These calculated values have been blurred a little, so none is exact

approximate r2SCAN gives interstitial Br atoms in charge state +1 in BN (zinc-blende) a hopping barrier for long-range diffusion (in all three dimensions) of 5.79 eV. approximate HSE06 predicts that Ni migration by the interstitial mechanism in YF3 (Pnma) (orthorhombic, charge 0) has a diffusion barrier (along [0 1 0]) of 0.68 eV. approximate HSE06 predicts that Te_As bound to a nearest-neighbour As vacancy carrying total charge -2 in GaAs (zinc-blende) has a diffusion barrier (in all three dimensions) of 3.3 eV. approximate r2SCAN predicts that the interstitial Ag atom [+1] in rhombohedral LiTaO3 has a long-range migration barrier (in all three dimensions) of 2.03 eV. approximate r2SCAN predicts that the interstitial C atom in the 0 charge state in orthorhombic Si2N2O (remark: At the highest saddle the closed shell isn't the lowest electronic state) has a hopping barrier for long-range diffusion (in all three dimensions) of 3.61 eV. approximate r2SCAN predicts that S substituting O and migrating via a O vacancy with charge +2 in BeO (wurtzite) has a kinetic barrier to long-range diffusion (within the (0 0 1) plane) of 2.28 eV. approximate r2SCAN predicts that the N_Se-V_Se pair in charge state +1 in ZnSe (zinc-blende) has a hopping barrier for long-range diffusion (in all three dimensions) of 2.64 eV. approximate r2SCAN gives Ru atom at an interstitial site carrying total charge +3 in SnO2 (P42/mnm) (rutile, unpaired electrons: 1) (remark: r2SCAN's barrier changed by -0.32 eV from the smaller supercell to the larger, so it may not be converged in the cell's size; If the spin changes on the way, to 3 unpaired electrons, the barrier in r2SCAN could be as low as 1.95 eV; If the spin changes on the way, to 3 unpaired electrons, the barrier in HSE06 could be as low as 2.03 eV) a migration barrier (along [1 -1 0]) of 2.01 eV.